This document contains no calculations or measurements, only machine-learned estimates of what each named method would give. Some random noise has been added.

For the minimum segregation energy (interface minus semiconductor interior, at the most favourable site) of Zr at an interstitial site in the interfacial region of HfSi2 (C49)/Ge(001) (remark: an idealized interface), ML-predicted DFT (r2SCAN) yields -2.8 eV.
In ML-predicted DFT (r2SCAN), the segregation energy per dopant atom associated with substitutional Se on the Si site at an interface site in the Ag (fcc)/Si(110) stack (remark: an idealized interface) is about -2.4 eV.
According to ML-predicted DFT (r2SCAN), the segregation energy for In occupying one Ge site in the interfacial region of a-SiO2/Ge(001) (remark: an idealized interface; a learned potential made the glass) equals -1.4 eV.
If you need the interface segregation energy (lowest-energy interface site minus semiconductor bulk site) for an interface between HfGe and Si(110) containing a single vanadium interstitial (remark: an idealized interface), ML-predicted DFT (r2SCAN) gives about -2.8 eV.
Density functional theory with ML-predicted DFT (r2SCAN) puts the segregation energy (energy change on moving the dopant from inside the semiconductor to its most stable interface site) for the Be_Si substitutional defect at the SiGe(001) face beneath a layer of a-Al0.6Hf0.4O1.7 (remark: an idealized interface; a learned potential made the glass) at 0.10 eV.
As for the Ga_Ge substitutional defect at the junction of VRh (relaxed from COD 1523175) and Ge(001) (remark: an idealized interface), the bulk-to-interface segregation energy with ML-predicted DFT (r2SCAN) comes out at -0.7 eV.
For interstitial Au where PtGe2 meets Si(001) (remark: an idealized interface), the bulk-to-interface segregation energy expected from ML-predicted DFT (r2SCAN) is -2.1 eV.
Our ML-predicted DFT (r2SCAN) estimate of the interfacial segregation energy for Pt at an interstitial site at the boundary between SiGe(001) and a film of Nb3Au (relaxed from COD 1510254) (remark: an idealized interface) is -2.2 eV.
Turning to substitutional Te on the Si site located at the Si(001)/AuCu boundary (remark: an idealized interface), the ML-predicted DFT (r2SCAN) bulk-to-interface segregation energy amounts to about -1.4 eV.
The ML-predicted DFT (r2SCAN) functional places the segregation energy (best interface site versus semiconductor bulk, negative values favour pile-up) for one C atom in place of a host Si atom at the Si(110) face beneath a layer of Ta3Au (relaxed from COD 1510309) (remark: an idealized interface) at -1.1 eV.
The ML-predicted DFT (r2SCAN) functional places the segregation energy (final minus initial energy as the dopant leaves the semiconductor interior for the best interface site) for Hf at an interstitial site at the interface between VGe2 and Si(001) (remark: an idealized interface) at -2.6 eV.
The ML-predicted DFT (r2SCAN) number for the minimum segregation energy (interface minus semiconductor interior, at the most favourable site) of the S_i defect at the interface of W (bcc) on Si(110) (remark: an idealized interface) is -1.90 eV.
Q: What is the ML-predicted DFT (r2SCAN) interfacial segregation energy (energy at the preferred interface site, taking the semiconductor interior as zero) for substitutional As at the boundary between SiGe(001) and a film of Mo2C (remark: an idealized interface)? A: -1.24 eV.
If ML-predicted DFT (r2SCAN) is used for As substituting for Si at the interface between Ta2B (relaxed from COD 1511330) and Si(001) (remark: an idealized interface), the resulting dopant segregation energy (positive if the dopant prefers the semiconductor interior to every interface site) is -0.2 eV.
Density functional theory with ML-predicted DFT (r2SCAN) puts the interfacial segregation energy (energy at the preferred interface site, taking the semiconductor interior as zero) for the W interstitial at an interface site in the Rh (fcc)/Si(111) stack (remark: an idealized interface) at about -2.75 eV.
The short answer is that the ML-predicted DFT (r2SCAN) segregation energy (final minus initial energy as the dopant leaves the semiconductor interior for the best interface site) for an interface between a-Si0.7Ge0.3O2 and Si(001) containing Ge substituting for Si (remark: an idealized interface; a learned potential made the glass) is -0.78 eV.
